Task: estimate the ML-r2SCAN result for a dilute Bi solute in Y in P6₃/mmc, hexagonal.
Answer: heat of solution from its element -1.90 eV

Task: estimate the ML-HSE06 with spin–orbit coupling result for In0.4375Al0.5625As/In0.0625Ga0.9375As0.875P0.125 on GaAs(001) (remark: this method failed a lab check).
Answer: electron barrier from the first layer into the second -0.20 eV

Task: estimate the ML-r2SCAN result for Ba₂TbAu₂P₄ in P4/nmm, tetragonal (remark: 4f levels left out).
Answer: predicted band gap 0.00 eV

Q: What does ML-r²SCAN+rVV10 give for Sr₂LaAgSe₄ in R-3, rhombohedral?
A: The mean electron mass is 0.78 m_e.

Task: estimate the ML-r2SCAN result for Cs₂LaIn₃ in P2/m, monoclinic.
Answer: plasma frequency 2.00 eV

Q: What does ML-r²SCAN+rVV10 give for the (21-31) surface plane of Mg₃YSb₃ in R3c, rhombohedral?
A: The surface energy is 0.72 J/m2.

Task: estimate the ML-r2SCAN result for Pt₄CdNi in C2/m, monoclinic.
Answer: bulk modulus 211 GPa

Q: What does ML-HSE06 give for ordered KPuCuTe₁.₅Se₁.₅ in P-1, triclinic?
A: The predicted band gap is 0.17 eV.

Task: estimate the ML model of a dielectric-dependent hybrid with spin–orbit coupling result for the β-Al₀.₅In₀.₂₅Ga₁.₂₅O₃/β-AlₓIn₁₋ₓGaO₃ (x = 0.5) heterojunction, pseudomorphic on β-Al₀.₂₅Ga₁.₇₅O₃(010) (remark: this method failed a lab check).
Answer: electron barrier from the first layer into the second -0.36 eV

Q: What does ML-r²SCAN+rVV10 give for amorphous Ge23Sb31Te33S13 (remark: a learned potential made the glass)?
A: The density is 5.39 g/cm³.

Task: estimate the ML-r2SCAN result for CaCoSnN₂ in Cc, monoclinic.
Answer: predicted band gap 0.09 eV

Task: estimate the ML-r2SCAN result for ordered Sr₀.₅Ca₀.₅Mg₀.₅Zn₀.₅Br₂Cl₂ in I4₁cd, tetragonal (temperature: 300).
Answer: mean lattice thermal conductivity with one isotope of each element at 300 K by the Boltzmann equation in r2SCAN 0.46 W/(m K)

Task: estimate the ML-r²SCAN+rVV10 result for a neutral tellurium vacancy defect in Ca₄PNTe in Cmcm, orthorhombic (Te-rich).
Answer: defect formation energy 4.59 eV

Task: estimate the ML-r2SCAN result for the (21-31) surface plane of La₂Re₃Au₉As₇ in P-6, hexagonal.
Answer: adsorption energy of CH3 by r2SCAN 0.25 eV

Task: estimate the ML-r²SCAN+rVV10 result for Hf and Se on each other's sites in Hf₃Se₂ in I4/mmm, tetragonal (charge: 0).
Answer: energy to exchange two nearby atoms 4.89 eV

Task: estimate the ML-HSE06 result for MgAu2O4 in Cmcm.
Answer: electronic permittivity 5.81